Estimated by a model fitted to DFT

crystal & method & remark & result \\
\hline
Pm$\bar{3}$m PdCu$_3$ (110)/Fm$\bar{3}$m Co$_2$FeAl (100) interface & ML-r²SCAN+rVV10 & - & ideal work of separation (W$_{sep}$) 3.3 J/m2 \\
Pm-3m BaNbO3(110) on P63/mmc Hf(0001) & ML-r²SCAN+rVV10 & - & ideal work of separation (W$_{sep}$) 2.81 J/m2 \\
Fd$\bar{3}$m ZrMo$_2$ (111)/Fm$\bar{3}$m BaSe (100) interface & ML-r²SCAN+rVV10 & this method failed a lab check: work of separation & ideal work of separation (W$_{sep}$) 1.57 J/m2 \\
P6$_3$/mmc C (0001)/P2$_1$/c ZnAs$_2$ (100) interface & ML-r²SCAN+rVV10 & this method failed a lab check: work of separation & ideal work of separation (W$_{sep}$) 0.26 J/m2 \\
P6$_3$/mmc PdTe (0001)/P6$_3$/mmc Ta$_3$AlC$_2$ (0001) interface & ML-r²SCAN+rVV10 & - & ideal work of separation (W$_{sep}$) 3.38 J/m2 \\
Fm-3m Au(111) on Fddd TiGe2(111) & ML-r²SCAN+rVV10 & - & ideal work of separation (W$_{sep}$) 1.62 J/m2 \\
Fd-3m NdPt2(111) on Fm-3m Th(111) & ML-r²SCAN+rVV10 & - & ideal work of separation (W$_{sep}$) 3.07 J/m2 \\
NaF (110)–La (001) interface & ML-r²SCAN+rVV10 & this method failed a lab check: a work of adhesion's change between two substrates & separation work 0.74 J/m2 \\
Im$\bar{3}$m Cs (100)/F$\bar{4}$3m LiAlGe (110) interface & ML-r²SCAN+rVV10 & this method failed a lab check: work of separation & ideal work of separation (W$_{sep}$) 0.59 J/m2 \\
Fm$\bar{3}$m Pd (100)/R$\bar{3}$m PtCoO$_2$ (0001) interface & ML-r²SCAN+rVV10 & - & ideal work of separation (W$_{sep}$) 4.8 J/m2 \\
P6/mmm LaCu$_2$ (10$\bar{1}$1)/P2$_1$/c LaTaO$_4$ (100) interface & ML-r²SCAN+rVV10 & this method failed a lab check: work of separation & ideal work of separation (W$_{sep}$) 1.27 J/m2 \\
P4$_2$/mnm GeO$_2$ (110)/Fm$\bar{3}$m SnTe (110) interface & ML-r²SCAN+rVV10 & - & ideal work of separation (W$_{sep}$) 0.71 J/m2 \\
Im$\bar{3}$m W (111)/Fm$\bar{3}$m Co (111) interface & ML-r²SCAN+rVV10 & - & ideal work of separation (W$_{sep}$) 5.03 J/m2 \\
P63/mmc TiSe(10-10) on Fd-3m Lu2Ti2O7(110) & ML-r²SCAN+rVV10 & this method failed a lab check: work of separation & ideal work of separation (W$_{sep}$) 0.84 J/m2 \\
P6$_3$/mcm Sc$_5$Ge$_3$ (0001)/Pm$\bar{3}$m LaSn$_3$ (111) interface & ML-r²SCAN+rVV10 & - & ideal work of separation (W$_{sep}$) 1.81 J/m2 \\
B-ended AlB$_2$ (0001)–Ag (001) interface & ML-r²SCAN+rVV10 & this method has passed no lab check, and failed one on pairs that react & separation work 2.05 J/m2 \\
Fm$\bar{3}$m HoS (100)/Im$\bar{3}$m Ta (100) interface & ML-r²SCAN+rVV10 & - & ideal work of separation (W$_{sep}$) 2.22 J/m2 \\
P63/mmc Nb2GaC(0001) on Im-3m Na(110) & ML-r²SCAN+rVV10 & - & ideal work of separation (W$_{sep}$) 1.49 J/m2 \\
Pm$\bar{3}$m BaNbO$_3$ (100)/Fm$\bar{3}$m Al (111) interface & ML-r²SCAN+rVV10 & - & ideal work of separation (W$_{sep}$) 1.48 J/m2 \\
I4/mmm TiH2(112) on Cmcm Hf3AlN(021) & ML-r²SCAN+rVV10 & - & ideal work of separation (W$_{sep}$) 2.47 J/m2 \\
P6$_3$/mmc Hf$_2$S (0001)/P$\bar{3}$m1 ZrTe$_2$ (0001) interface & ML-r²SCAN+rVV10 & - & ideal work of separation (W$_{sep}$) 1.89 J/m2 \\
Pm-3m MgAg(100) on P63/m LaBr3(11-20) & ML-r²SCAN+rVV10 & this method failed a lab check: work of separation & ideal work of separation (W$_{sep}$) 0.43 J/m2 \\
P-6m2 WC(10-10) on Cmm2 V2MoO8(010) & ML-r²SCAN+rVV10 & this method failed a lab check: work of separation & ideal work of separation (W$_{sep}$) 1.31 J/m2 \\
TaSi$_2$ (0001)–Ca (001) interface & ML-r²SCAN+rVV10 & this method has passed no lab check, and failed one on pairs that react & separation work 1.99 J/m2 \\